A fitted model's guesses for possibly hypothetical materials (not calculations)

Q: What does ML-DFT (r2SCAN) give for a (102) slab of Ti₂Ge (titanium germanide) [P4/nmm]?
A: The surface energy is 1.91 J/m^2.